Machine-learning estimates, not calculations

Calculations on a CaTi2O4(001) [Cmcm]/Al4C3(0001) [R-3m] junction with ML-predicted r2SCAN+rVV10 (remark: this method failed a lab check: work of separation) yield a work per unit area to separate the interface into two free surfaces of 1.6 J/m2.